According to ML-r2SCAN+U+rVV10, C₃H₄CoO₅ in Pc has a c-axis electron effective mass of 15.0 m0.
According to ML-r2SCAN, CaRe₂Cu₂ in Cccm has a ρ_calc of 10.6 g/cm^3.
At the ML-r2SCAN level, AuRu(SeO₄)₂ in P-1 shows a maximum spin moment within an atomic sphere of 0.67 μ_B.
According to ML-r2SCAN, Ru₂GaTe in P6₃/mmc has a reflectance at a wavelength of 450 nm of 47.2 %.
According to ML-r2SCAN+rVV10 shifted to the HSE06 gap, ThZr₃Sb₈S₂₈ in Cmc2₁ has a nc(589 nm) of 3.13.
According to ML-r2SCAN+rVV10, Ba₆Cr₂OF in Fm-3m has an interband part of Im ε(ω) at a photon energy of 0.5 eV of 22.2.
According to ML-r2SCAN+rVV10, Ti₂WTe₆ in C2/m has a reflectance at a wavelength of 550 nm of 35.0 %.
According to ML-r2SCAN+U, FeNO₄ in P2/c has an energy separation to the next valence band of the same spin of 0.010 eV.